- In3TlSe6 (R-3m): ML-r²SCAN+rVV10 (remark: without LO-TO splitting) highest-frequency Γ mode without LO–TO splitting 214 cm⁻¹
- AgNi2CrHfO6 (I41/amd): ML-r²SCAN+U (remark: without LO-TO splitting) highest-frequency Γ mode without LO–TO splitting 704 cm⁻¹